Ca₅CdO₆ [C2/m], (1 3 1) slab; ML-r²SCAN; ionization energy 4.34 eV
BaSbO₂Br [Cmcm], (0 1 0) slab; ML-r2SCAN+rVV10; ionization energy 5.91 eV
HgMgTe₂ [Cmmm], (1 3 1) slab; ML-r2SCAN+rVV10; ionization energy 5.54 eV
CsAsS2 [P4mm], (001) surface; ML-r²SCAN; ionization energy 4.13 eV